formula & symmetry & case & theory & remark & result \\
\hline
Nb$_{3}$Tm$_{2}$N & P4$_{1}$32 & - & ML-DFT-r2SCAN & - & average linear thermal expansion coefficient at 300 K 6.8 ppm/°C \\
MgGeAs$_{2}$ & I$\bar{4}$2d & interstitial As & ML-DFT-HSE06 & further charges may be stable & trap level E$_{t}$ − E$_{v}$ (+1/0) 0.64 eV \\
Zr(10$\bar{1}$0)/Sc$_{2}$O$_{3}$(110) & - & - & ML-r²SCAN+rVV10 with HSE06 band edges & this method failed a lab check & Schottky barrier Φ$_{n}$ 1.15 eV \\
MgV2O6 & Pbcn & Sm on Mg's site, in the growth that favours it most & ML-r²SCAN with HSE06 band edges & further charges may be stable & defect formation energy at mid-gap 0.73 eV \\
Na$_{2}$LaYSi$_{4}$O$_{12}$ & Cc & - & ML-DFT-HSE06 & - & optical permittivity ε$_{opt}$ 2.67 \\
La$_{4}$GaAs$_{5}$ & Imm2 & - & ML-DFT-HSE06 & - & estimated energy gap 0.00 eV \\
Al$_{2}$Se$_{3}$ (100) & Imm2 & - & ML-r²SCAN+rVV10 & - & E$_{vac}$ − E$_{VBM}$ 6.18 eV \\
c-BN(001)–RhGa interface & - & - & ML-DFT-r2SCAN & - & interfacial energy per unit area (γ$_{int}$) 4.56 J/m^2 \\
SiICl2 & C2/m & - & ML-DFT-r2SCAN & - & shear modulus μ 3.60 GPa \\
Cd$_{2}$In$_{4}$Ga$_{2}$Cu$_{2}$GeSe$_{10}$ & P$\bar{1}$ & - & ML-DFT-HSE06 & - & static ε$_{r}$ 16.9 \\
Ag$_{2}$AlGaTe$_{2}$Se$_{2}$ & Pc & - & ML-DFT-r2SCAN & - & estimated energy gap 1.25 eV \\
K$_{2}$Zn$_{2}$O$_{3}$ (001) & P2$_{1}$/c & - & ML-DFT-r2SCAN & - & E$_{surf}$ 0.64 J/m^2 \\
amorphous Hf–Al–Sr–O (19.7 at.% Hf, 9.5 at.% Al, 8.7 at.% Sr and 62.2 at.% O) & - & - & ML-r²SCAN+rVV10 & a learned potential made the glass & dens. 6.83 g/cm3 \\
amorphous Si–Sr–O–N (30 at.% Si, 10.5 at.% Sr, 37.5 at.% O and 22 at.% N) & - & - & ML-r²SCAN with HSE06's shift & a learned potential made the glass; this method failed a lab check & estimated optical band gap (Tauc) 5.13 eV \\
Ca$_{2}$Pd$_{4}$Zn$_{5}$ & Cm & - & ML-DFT-r2SCAN & - & formation energy -0.56 eV/atom \\